# Output of a DFT surrogate for materials that may not exist (not first-principles results)

Within ML-DFT (r2SCAN), HfO2Zn3Ga3 in P-62m is found to have an interband ε2 (5 eV) of 5.58.
Pd5FeY6 in Cmmm was studied in ML-DFT (r2SCAN), where its interband ε2 (5 eV) equals 9.2.